ML estimates for possibly hypothetical materials (not first-principles results).

Task: estimate the ML-DFT (r2SCAN) result for the (010) surface of Li9Tl3Se16 (Cmme).
Answer: VBM depth below vacuum 4.83 eV

Q: What does ML-DFT (r2SCAN) give for the (100) orthorhombic ThTiO$_4$ surface (Pca2$_1$, no. 29)?
A: The VBM depth below vacuum is 6.73 eV.

Q: What does ML-DFT (r2SCAN) give for the (10-11) rhombohedral AcMo$_3$(BO$_3$)$_4$ surface (R32, no. 155)?
A: The VBM depth below vacuum is 4.47 eV.

Task: estimate the ML-r2SCAN+rVV10 result for the (001) triclinic Ba$_2$SrB$_6$H$_6$O$_{15}$ surface (P1, no. 1).
Answer: VBM depth below vacuum 6.02 eV

Task: estimate the ML-DFT (r2SCAN) result for the (210) cubic LaRhF$_6$ surface (Fm-3m, no. 225).
Answer: VBM depth below vacuum 5.91 eV

Q: What does ML-r2SCAN+rVV10 give for a (011)-oriented CuFrTe3Se surface (P2_12_12_1)?
A: The VBM depth below vacuum is 4.15 eV.

Q: What does ML-r2SCAN+rVV10 give for the (010) monoclinic Tl$_3$Ce$_2$YS$_6$ surface (C2/m, no. 12)?
A: The VBM depth below vacuum is 3.41 eV.

Q: What does ML-DFT (r2SCAN) give for the (10-1) surface of LaIn3S6 (P21/m)?
A: The VBM depth below vacuum is 6.24 eV.